At the ML-r2SCAN+D3 level, amorphous S-Ge-Sb-As (13 at.% Ge, 12 at.% Sb and 11 at.% As, balance S) (remark: a learned potential made the glass) shows a predicted electronic gap not counting tail states of 2.22 eV.
According to ML-HSE, amorphous Sb15Si12Se73 (remark: a learned potential made the glass) has a predicted electronic gap not counting tail states of 2.00 eV.
According to ML-r2SCAN+D3, amorphous As3Se7 (remark: a learned potential made the glass) has a predicted electronic gap not counting tail states of 1.63 eV.
According to ML-HSE, amorphous Si30Ge3Te47Se20 (remark: a learned potential made the glass) has a predicted electronic gap not counting tail states of 1.97 eV.
At the ML-r²SCAN level, amorphous Si14.6Ti11.8Ta8.3O49N16.3 (remark: a learned potential made the glass) shows a predicted gap with tail states of 2.24 eV.
At the ML-r2SCAN+D3 level, amorphous S-Ta-Ge (16 at.% Ta and 7 at.% Ge, balance S) (remark: a learned potential made the glass) shows a predicted electronic gap not counting tail states of 1.92 eV.
According to ML-r²SCAN, amorphous aluminum titanium scandium oxide (Al0.64Ti0.32Sc0.04O1.66) (remark: a learned potential made the glass) has a predicted gap with tail states of 3.14 eV.
According to ML-HSE, amorphous Se25Te75 (remark: a learned potential made the glass) has a predicted electronic gap not counting tail states of 1.19 eV.
At the ML-r2SCAN+D3 level, amorphous S-As-Sb-Te (26 at.% As, 18 at.% Sb and 7 at.% Te, balance S) (remark: a learned potential made the glass) shows a predicted electronic gap not counting tail states of 1.69 eV.
At the ML-HSE level, amorphous Si3Se2 (remark: a learned potential made the glass) shows a predicted electronic gap not counting tail states of 2.24 eV.
At the ML-r²SCAN level, amorphous Ta16Si16O60.6N7.5 (remark: a learned potential made the glass) shows a predicted gap with tail states of 3.01 eV.
According to ML-HSE, amorphous Si-Ga (36 at.% Ga, balance Si) (remark: a learned potential made the glass) has a predicted electronic gap not counting tail states of 2.07 eV.
At the ML-HSE level, amorphous Ga9As5Te86 (remark: a learned potential made the glass) shows a predicted electronic gap not counting tail states of 1.17 eV.
According to ML-r²SCAN, Al2O3–SiO2–Ta2O5 glass (50.8 mol% Al2O3, 43.8 mol% SiO2, 5.5 mol% Ta2O5) (remark: a learned potential made the glass) has a predicted gap with tail states of 4.17 eV.
According to ML-HSE, amorphous As-Ge-S-Te-Si (28 at.% Ge, 26 at.% S, 10 at.% Te and 5 at.% Si, balance As) (remark: a learned potential made the glass) has a predicted electronic gap not counting tail states of 1.75 eV.
According to ML-HSE, amorphous Ge31Si21Se28Te20 (remark: a learned potential made the glass) has a predicted electronic gap not counting tail states of 1.69 eV.